These calculated values have been blurred a little, so none is exact

monoclinic HfO2 (space group P21/c), La on Hf's site next to interstitial Li
functional: approximate HSE06
charge-state transition level (2+/+) referenced to the VBM: 0.41 eV

monoclinic Ga2O3, nearest-neighbor N_O–N_O pair
functional: approximate HSE06
charge-state transition level (3+/2+) referenced to the VBM: 1.49 eV